Approximate values from a learned model for possibly hypothetical materials

At the ML-r2SCAN+rVV10 with HSE06 band edges level, the Zn vacancy in Zn₂InAsSe₂ [#156] (remark: further charges may be stable) shows a (0/−) CTL above the VBM of 0.27 eV. At the ML-DFT-HSE06 level, Cl on Se's site in AsSe2 [P21] (remark: further charges may be stable) shows a (0/−) CTL above the VBM of 1.32 eV. At the ML-DFT-HSE06 level, Ba on Se's site in CdGa4Sb4Se [R3m] (remark: further charges may be stable) shows a (0/−) CTL above the VBM of 0.42 eV. According to ML-r2SCAN+rVV10 with HSE06 band edges, Mg on In's site in InAl3N4 [R3m] (remark: further charges may be stable) has a (0/−) CTL above the VBM of 0.69 eV. According to ML-DFT-HSE06, Cr on the Sn site in ZnSnSbAs [#9] (remark: further charges may be stable) has a (0/−) CTL above the VBM of 0.14 eV. At the ML-DD-RSH-CAM level, Pb on Tl's site in TlH5P2O8 [C2/c] (remark: further charges may be stable) shows a (0/−) CTL above the VBM of 6.42 eV. At the ML-r2SCAN with HSE06 band edges level, Te on the Sb site in CaAgSb [#62] (remark: further charges may be stable) shows a (0/−) CTL above the VBM of 0.41 eV. At the ML-DFT-HSE06 level, Ag vacancy in SrAgSeF [P4/nmm] (remark: further charges may be stable) shows a (0/−) CTL above the VBM of 0.04 eV. According to ML-DFT-HSE06, Sn on the Bi site in Ca₂Bi₂Se₅ [#164] (remark: further charges may be stable) has a (0/−) CTL above the VBM of 0.65 eV. According to ML-r2SCAN with HSE06 band edges, a N antisite on the Ga site in Zn₂GaTaN₄ [#82] (remark: further charges may be stable) has a (0/−) CTL above the VBM of 2.39 eV. According to ML-DD-RSH-CAM, F on the S site in K₂PdSi₅S₁₂ [#125] (remark: further charges may be stable) has a (0/−) CTL above the VBM of 3.06 eV. At the ML-DFT-r2SCAN level, Ga on the Si site in SiO₂ [#154] (remark: further charges may be stable) shows a (0/−) CTL above the VBM of 2.28 eV. According to ML-DFT-HSE06, Mn on Sn's site in BeSnP2 [I-42d] (remark: further charges may be stable) has a (0/−) CTL above the VBM of 0.31 eV. According to ML-DFT-HSE06, P on the S site in BaS₂ [#15] (remark: further charges may be stable) has a (0/−) CTL above the VBM of 1.54 eV. At the ML-DD-RSH-CAM level, F vacancy in Ba3Sc2F12 [Pnnm] (remark: further charges may be stable) shows a (0/−) CTL above the VBM of 9.34 eV. At the ML-DFT-HSE06 level, the H vacancy in C₄H₅N₉Ca [#14] (remark: further charges may be stable) shows a (0/−) CTL above the VBM of 3.99 eV. According to ML-r2SCAN with HSE06 band edges, a native O interstitial in AgAlO₂ [#166] (remark: further charges may be stable) has a (0/−) CTL above the VBM of 2.11 eV. At the ML-DFT-HSE06 level, Rh on Ga's site in AgGaGeS4 [I-4] (remark: further charges may be stable) shows a (0/−) CTL above the VBM of 1.55 eV. According to ML-DD-RSH-CAM, Al on the Ge site in ordered GeSe₀.₅S₀.₅ [#26] (remark: further charges may be stable) has a (0/−) CTL above the VBM of 0.96 eV. At the ML-DD-RSH-CAM level, the F vacancy in Sn₆TaOF₁₅ [#9] (remark: further charges may be stable) shows a (0/−) CTL above the VBM of 4.52 eV. At the ML-DD-RSH-CAM level, N on the O site in BaZnTe₂O₇ [#40] (remark: further charges may be stable) shows a (0/−) CTL above the VBM of 2.86 eV. At the ML-DFT-HSE06 level, Co on the Nb site in Ag₃NbS₄ [#215] (remark: further charges may be stable) shows a (0/−) CTL above the VBM of 0.57 eV. According to ML-r2SCAN with HSE06 band edges, the P vacancy in Ca₃Ga₂P₄ [#15] (remark: further charges may be stable) has a (0/−) CTL above the VBM of 0.86 eV. According to ML-DFT-HSE06, C on O's site in PdSe2O5 [C2/c] (remark: further charges may be stable) has a (0/−) CTL above the VBM of 1.81 eV. According to ML-r2SCAN with HSE06 band edges, In vacancy in AlIn2As3 [Pnnm] (remark: further charges may be stable) has a (0/−) CTL above the VBM of 0.48 eV. According to ML-DFT-HSE06, Al vacancy in GaAlN2 [I-42d] (remark: further charges may be stable) has a (0/−) CTL above the VBM of 2.03 eV. At the ML-r2SCAN with HSE06 band edges level, In on the Sn site in Cu₂CdSnSe₃S [#8] (remark: further charges may be stable) shows a (0/−) CTL above the VBM of 0.02 eV. At the ML-r2SCAN with HSE06 band edges level, a N antisite on the B site in Ga₇BN₈ [#8] (remark: further charges may be stable) shows a (0/−) CTL above the VBM of 2.05 eV. According to ML-r2SCAN+rVV10 with HSE06 band edges, Be on Mn's site in MnAl2Te4 [I-4] (remark: further charges may be stable) has a (0/−) CTL above the VBM of 2.24 eV. According to ML-r2SCAN with HSE06 band edges, Fe vacancy in B3FeN4 [Pmn21] (remark: further charges may be stable) has a (0/−) CTL above the VBM of 1.17 eV. According to ML-DFT-HSE06, P on the O site in carlfriesite (CaTe₃O₈) (remark: further charges may be stable) has a (0/−) CTL above the VBM of 2.38 eV.